Surrogate-model predictions

HfO2 (Pca21), Al on Hf's site next to Sr on Hf's site / ML-DFT-HSE06 / association energy (positive = bound) for (Al_Hf–Sr_Hf)[3−] from Al_Hf[−] + Sr_Hf[2−]: 0.11 eV
4H-SiC, defect pair of a B atom occupying a Si lattice site and a Pd atom occupying a C lattice site / ML-DFT-HSE06 / association energy (positive = bound) for (B_Si–Pd_C)[+] from B_Si[−] + Pd_C[2+]: 2.8 eV